ML-r²SCAN with HSE06 band edges gives interstitial H in BaGe4O9 (space group Pmmn) (remark: further charges may be stable) a transition level above valence band (+1/0) of 4.36 eV. ML-DD-RSH-CAM predicts that O vacancy in CaBiO2At (space group I4mm) (remark: further charges may be stable) has a transition level above valence band (+1/0) of 1.75 eV. ML-r²SCAN+rVV10 with HSE06 band edges gives a lanthanum atom occupying a strontium lattice site in Ba3Sr3Sb2N2 (space group P63/mmc, No. 194) (remark: further charges may be stable) a transition level above valence band (+1/0) of 1.34 eV. ML-DD-RSH-CAM predicts that a chlorine atom occupying a selenium lattice site in Tb3CuSiSe7 (space group P63, No. 173) (remark: further charges may be stable; 4f levels left out) has a transition level above valence band (+1/0) of 2.41 eV. ML-r²SCAN with HSE06 band edges gives the oxygen self-interstitial in Ta2MoO8 (space group P1, No. 1) (remark: further charges may be stable) a transition level above valence band (+1/0) of 1.70 eV. ML-DD-RSH-CAM predicts that Ni on Li's site in Li4MoO5 (space group P-1) (remark: further charges may be stable) has a transition level above valence band (+1/0) of 4.83 eV. ML-r²SCAN with HSE06 band edges predicts that a fluorine atom occupying an oxygen lattice site in Na4WO5 (space group P-1, No. 2) (remark: further charges may be stable) has a transition level above valence band (+1/0) of 3.91 eV. ML-DD-RSH-CAM predicts that a lithium atom occupying a strontium lattice site in Sr3Ga2O6 (space group I4/mmm, No. 139) (remark: further charges may be stable) has a transition level above valence band (+1/0) of 0.81 eV. ML-DD-RSH-CAM gives antisite hafnium on the strontium sublattice in SrHf(BO3)2 (space group R-3c, No. 167) (remark: further charges may be stable) a transition level above valence band (+1/0) of 6.76 eV. ML-DFT-HSE06 predicts that a chromium atom occupying a zinc lattice site in Cd2ZnSe3 (space group Imm2, No. 44) (remark: further charges may be stable) has a transition level above valence band (+1/0) of 0.44 eV. ML-DFT-HSE06 predicts that the chlorine vacancy in CuLiCl4 (space group P-42c, No. 112) (remark: further charges may be stable) has a transition level above valence band (+1/0) of 0.83 eV. ML-r²SCAN with HSE06 band edges predicts that the sodium self-interstitial in Na3PI3S (space group Cm, No. 8) (remark: further charges may be stable) has a transition level above valence band (+1/0) of 2.30 eV. ML-r²SCAN with HSE06 band edges predicts that a zirconium atom occupying a scandium lattice site in scandium orthoniobate (space group C2/m, No. 12) (remark: further charges may be stable) has a transition level above valence band (+1/0) of 4.42 eV. ML-r²SCAN+rVV10 with HSE06 band edges predicts that a lanthanum atom occupying a potassium lattice site in caesium potassium antimonide (space group Fm-3m, No. 225) (remark: further charges may be stable) has a transition level above valence band (+1/0) of 1.67 eV. ML-DFT-HSE06 gives an indium atom occupying a cadmium lattice site in stannite Ag2CdSnS4 (remark: further charges may be stable) a transition level above valence band (+1/0) of 1.28 eV. ML-DFT-HSE06 predicts that hydrogen at an interstitial site in palladium(IV) fluoride (space group Fdd2, No. 43) (remark: further charges may be stable) has a transition level above valence band (+1/0) of 1.18 eV.